Estimated by a model fitted to DFT

With ML-predicted r2SCAN+rVV10, we obtain for R-3m CsICl2 (01-12) with a Fm-3m Co2FeAl (110) overlayer (remark: this method failed a lab check: work of separation) a work of separation of 1.66 J/m².
With ML-predicted r2SCAN+rVV10, we obtain for Ga(010) on TaSi2(11−21) (C40 structure) (remark: this method has passed no lab check, and failed one on pairs that react) a work of separation of 2.2 J/m².
With ML-predicted r2SCAN+rVV10, we obtain for Cmmm Ta5B6 (111) with a P6/mmm YSi2 (10-10) overlayer a work of separation of 2.92 J/m².
With ML-predicted r2SCAN+rVV10, we obtain for Be (0001) bonded to HfC (001) (remark: this method has passed no lab check, and failed one on pairs that react) a work of separation of 2.14 J/m².
Calculations on Pnma NiGe (001) with a P-3m1 Ag2F (01-11) overlayer with ML-predicted r2SCAN+rVV10 yield a work of separation of 1.63 J/m².
With ML-predicted r2SCAN+rVV10, we obtain for Fm-3m CaS (100) with a Pnma LaLuO3 (100) overlayer a work of separation of 0.82 J/m².
Calculations on P-3m1 NiTe2(0001) on Fddd BaAu2P4(011) with ML-predicted r2SCAN+rVV10 (remark: this method failed a lab check: work of separation) yield a work of separation of 0.68 J/m².
With ML-predicted r2SCAN+rVV10, we obtain for P4/nmm LaOCl (001) with a P6/mmm LaCu2 (10-11) overlayer (remark: this method failed a lab check: work of separation) a work of separation of 0.5 J/m².
Calculations on P63/mmc Ta2AlC (0001) with a Fm-3m Pd (110) overlayer with ML-predicted r2SCAN+rVV10 yield a work of separation of 5.39 J/m².
With ML-predicted r2SCAN+rVV10, we obtain for Pm-3m SrTiO3 (100) with a Pm-3m ErMg (100) overlayer (remark: this method failed a lab check: work of separation) a work of separation of 3.7 J/m².
Calculations on Ibam Ba2ZnBi2 (110) with a P63/mmc V2AlC (10-10) overlayer with ML-predicted r2SCAN+rVV10 (remark: this method failed a lab check: work of separation) yield a work of separation of 0.94 J/m².
With ML-predicted r2SCAN+rVV10, we obtain for I41/amd WB (001) with an Imma BaAg2 (011) overlayer a work of separation of 1.84 J/m².
Calculations on Pm-3m YZn (100) with a Fm-3m Pb (111) overlayer with ML-predicted r2SCAN+rVV10 yield a work of separation of 2.03 J/m².
With ML-predicted r2SCAN+rVV10, we obtain for P4mm BaTiO3 (100) with an Im-3m Fe (111) overlayer (remark: this method failed a lab check: work of separation) a work of separation of 2.05 J/m².
Calculations on Co(0001) on TiSi(110) (FeB structure) with ML-predicted r2SCAN+rVV10 (remark: this method has passed no lab check, and failed one on pairs that react) yield a work of separation of 3.5 J/m².
With ML-predicted r2SCAN+rVV10, we obtain for Pm-3m TaIr3 (100) with a Pm-3m ScRh3 (111) overlayer a work of separation of 5.31 J/m².
With ML-predicted r2SCAN+rVV10, we obtain for Im-3m Ir3Ge7(100) on Fm-3m Co2MnGa(100) a work of separation of 3.33 J/m².
Calculations on Pm-3m YAg(111) on P63/mmc Mg(10-11) with ML-predicted r2SCAN+rVV10 yield a work of separation of 1.86 J/m².
Calculations on Pnnm Zr2Se(100) on Fm-3m Co2FeAl(111) with ML-predicted r2SCAN+rVV10 yield a work of separation of 2.85 J/m².
With ML-predicted r2SCAN+rVV10, we obtain for Pm-3m TlBr (100) with a R3m BaTiO3 (11-20) overlayer a work of separation of 0.26 J/m².
Calculations on P63mc MoN(10-10) on I4/mcm Mo2B(001) with ML-predicted r2SCAN+rVV10 yield a work of separation of 5.18 J/m².
Calculations on Pbam Ca2SnO4 (101) with an I4/mmm HfH2 (112) overlayer with ML-predicted r2SCAN+rVV10 (remark: this method failed a lab check: work of separation) yield a work of separation of 1.79 J/m².
Calculations on Pm-3m RuAl(100) on Fm-3m Rh(111) with ML-predicted r2SCAN+rVV10 yield a work of separation of 4.87 J/m².
With ML-predicted r2SCAN+rVV10, we obtain for Fd-3m Co3O4 (110) with a Pnma CaZrO3 (100) overlayer a work of separation of 2.54 J/m².